Estimates only: a machine-learned model predicted what each named method would give, and no value below is a calculation or measurement. Some random noise has been added.

The surrogate HSE06 pairwise binding energy for interstitial Li and Si substituting for Te side by side in zinc-blende CdTe (remark: all defects neutral) is 1.3 eV.
In surrogate r2SCAN, the relaxed work of separation (impurity left on the energetically preferred surface) associated with a film of Co(0001) on ThO2(111) (fluorite structure) with S at a coverage of 1/2 ML at the interface (remark: not checked against measurements) is 0.0 J/m2.
The short answer is that the surrogate r2SCAN relaxed interfacial work of separation for a film of Ag(111) on rutile-type RuO2(110) with H at 1/4 monolayer coverage at the interface (remark: not checked against measurements) is about 1.0 J/m2.
The impurity-modified work of separation obtained with surrogate r2SCAN+rVV10 for the Ag(001)/rutile-type IrO2(101) interface after the addition of 12.2 atoms of C per square nanometre (remark: this method has passed no lab check, and failed one on pairs that react) is 0.4 J/m2.
Using surrogate r2SCAN, we find that the segregation energy per dopant atom for substitutional B at the plane of contact between YPt2 (relaxed from COD 2310882) and Si(001) (remark: an idealized interface) is -0.4 eV.
Question: For an interface holding 13.6 atoms of F per square nanometre between CuAu(101) and TiSi2(010) (C49 structure) (remark: not checked against measurements), what is the relaxed work of adhesion in surrogate r2SCAN? Answer: about 0.09 J/m2.
For RuAl(110) on α-MoB-type MoB(112) with 7.8 atoms of C per square nanometre where the two meet (remark: this method has passed no lab check, and failed one on pairs that react), we find the surrogate r2SCAN+rVV10 film-substrate work of separation (including relaxation, with the impurity remaining on the surface where it is more stable) to be 4.52 J/m2.
The entry for SiGe, ordered as zinc blende (the real alloy is random) with one Y atom in place of a host Ge atom sitting right next to one Sc atom in an interstitial position records the surrogate HSE06 pairing energy (isolated neutral defects minus neutral pair, positive if bound) as 2.80 eV.
In surrogate r2SCAN+rVV10, the separation energy per unit area (after relaxation, impurity kept on the side that minimizes the energy) associated with a film of Ru(0001) on delafossite-type PdCoO2(01-12) with N at 1/2 monolayer coverage at the interface (remark: this method has passed no lab check, and failed one on pairs that react) is 1.49 J/m2.
The surrogate r2SCAN relaxed adhesion energy (work per area to split the interface, minimized over which surface keeps the impurity) for Os(0001) on rhenium diboride-type ReB2(11-20) with N at an areal density of 4.0 nm^-2 where the two meet (remark: not checked against measurements) is 3.7 J/m².
The surrogate HSE06 prediction for the defect-defect binding energy of Cl occupying one N site and an interstitial Na atom side by side in wurtzite AlN (remark: all defects neutral) is 0.79 eV.
As for Sn(100) on SrO(110) (rock salt structure) with P at 9.8 atoms per nm² between them (remark: this method failed a lab check: a work of adhesion's change between two substrates), the interfacial work of separation (both surfaces relaxed, impurity retained by the one that binds it more strongly) with surrogate r2SCAN+rVV10 comes out at 0.48 J/m2.
The entry for the 1NN complex of the Hf-on-Al substitution with the S_O substitutional defect in θ-Al2O3 records the surrogate HSE06 neutral binding energy (referenced to the two isolated neutral defects, positive if pairing is favoured) as about -0.9 eV.
If surrogate HSE06 is used for a complex of the Nb interstitial and La substituting for In at nearest-neighbour separation in crystalline InGaZnO4, with Ga and Zn ordered in rows, the resulting binding energy (neutral pair relative to its separate neutral parts, positive if bound) is 0.12 eV.
We report the surrogate HSE06 defect binding energy (pair and separate parts all uncharged, positive means bound) for a complex of Br substituting for O and a single Mo interstitial at nearest-neighbour separation in hexagonal La2O3 as about -0.02 eV.
For a system consisting of K(110) on TaN-ended TaN(10-11) (tungsten carbide structure) with 4.9 atoms/nm² of F trapped beneath the film (remark: not checked against measurements), the surrogate r2SCAN relaxed work of separation (impurity left on the energetically preferred surface) is 0.8 J/m2.
